According to ML-r2SCAN, Sc3Fe15Ir2W (P21/m) has a shear modulus G of 72 GPa.

According to ML-r2SCAN+rVV10, CsBa2Be2BiAs2 (P-1) has a shear modulus G of 16 GPa.

According to ML-r2SCAN, RhGa2Cu2 (R-3m) has a shear modulus G of 49 GPa.

At the ML-r2SCAN+rVV10 level, Y3Fe5Sb2H13 (R3) shows a shear modulus G of 47 GPa.

According to ML-r2SCAN, ZnIn2Cu4Sn (P3m1) has a shear modulus G of 34 GPa.

According to ML-r2SCAN, LaRuCuGa2 (P4/nmm) has a shear modulus G of 37 GPa.

At the ML-r2SCAN level, SrAl2Ti2O8 (C2/c) shows a shear modulus G of 27 GPa.

At the ML-r2SCAN level, Ba2AsBr (Ibam) shows a shear modulus G of 13 GPa.

According to ML-r2SCAN, SrMgMn2O6 (P-31m) has a shear modulus G of 60 GPa.

According to ML-r2SCAN, La2Y3Zr4Sc6 (Immm) has a shear modulus G of 29 GPa.

At the ML-r2SCAN level, Nb2HfSn2C2 (P-3m1) shows a shear modulus G of 76 GPa.

According to ML-r2SCAN, YMg2Na (Cmcm) has a shear modulus G of 15 GPa.

According to ML-r2SCAN, TlTaO4 (P21/c) has a shear modulus G of 64 GPa.

According to ML-r2SCAN, La2Ti3Al13Ga4Pt2 (R3) has a shear modulus G of 69 GPa.

At the ML-r2SCAN+rVV10 level, BeInN (Cmcm) shows a shear modulus G of 49 GPa.

At the ML-r2SCAN level, Ca2Al3C2O3 (R-3m) shows a shear modulus G of 103 GPa.